The N_S defect in TiCrAgS4 (P2/m, No. 10) was studied in ML-DD-RSH-CAM (remark: further charges may be stable), where its transition level above valence band (0/-1) equals 0.00 eV.
Within ML-r²SCAN+rVV10 with HSE06 band edges, the LiI (111) (Fm-3m)/CdCN2 (01-12) (R-3m) interface, coincidence cell 2 is found to have a valence offset (film less substrate) of 0.14 eV.
Within ML-r²SCAN, a Co2Si/Si (111) Schottky contact, with segregated Au is found to have an interface energy of 0.40 J/m².
Within ML-r²SCAN, the Pt2Ag3LiO6(20-1) surface (C2/m, No. 12) is found to have an ionization energy of 5.08 eV.
PdBaO2 (Pnma, No. 62) was studied in ML-r²SCAN, where its hole mass equals 2.82 m_e.
Within ML-r²SCAN, amorphous Ti0.61Nb0.26La0.13O2.06 (remark: a learned potential made the glass) is found to have a static dielectric constant of 29.1.
Within ML-r²SCAN+rVV10, amorphous La0.8In0.15Hf0.05O1.53 (remark: a learned potential made the glass) is found to have a density of 6.46 g/cm³.
Within ML-r²SCAN, a VP/c-BN (001) Schottky contact is found to have an interface energy of 4.10 J/m².
Within an ML model of a learned potential, amorphous Ga0.46La0.41Mg0.13O1.44 is found to have a density of 5.07 g/cm³.
ordered OsGa2.5Al0.5 (Cmm2, No. 35) was studied in ML-r²SCAN, where its mean electron mass equals 0.95 m_e.
Ni9ScY2 (P4/mmm, No. 123) was studied in ML-r²SCAN, where its energy of formation equals -0.24 eV/atom.
Within ML-r²SCAN, the crystalline PdRu–a-Al2O3 interface (remark: a learned potential made the glass) is found to have a unrelaxed work of separation of 1.20 J/m².